# Neural-network predictions for materials that may not exist

tetragonal ThTaInSi3N2 in P4/mmm / ML-GGA-PBEsol / bulk elastic modulus: 134 GPa
monoclinic Cu2MnLu2V4O16 in C2/m / ML-r2SCAN+U / bulk elastic modulus: 113 GPa